Output of a DFT surrogate (not calculations):

crystalline Mo3Rh on amorphous HfSiO4 / ML-r2SCAN (remark: a learned potential made the glass) / unrelaxed work of separation: 1.75 J m-2
interface between Tc3Si and HfO2, interfacial oxygen 4.5 nm⁻² / ML-r2SCAN (remark: a learned potential made the glass) / unrelaxed work of separation: 2.74 J m-2